In0.1875Al0.125Ga0.6875As/In0.25Al0.1875Ga0.5625Sb interface, pseudomorphic on In0.75Al0.25As(110) by ML-HSE06 with spin–orbit coupling (remark: this method failed a lab check) => CBM of In0.25Al0.1875Ga0.5625Sb relative to In0.1875Al0.125Ga0.6875As 0.76 eV